Machine-learning estimates, not calculations

Calculations on hexagonal LaBr$_{3}$(10$\bar{1}$0) with a hexagonal CdS(10$\bar{1}$0) overlayer with ML-predicted r2SCAN+rVV10 yield a work of separation of 0.26 J/m^2.
Calculations on hexagonal Nb$_{3}$Te$_{4}$(10$\bar{1}$0) with a cubic LaZn(110) overlayer with ML-predicted r2SCAN+rVV10 yield a work of separation of 1.7 J/m^2.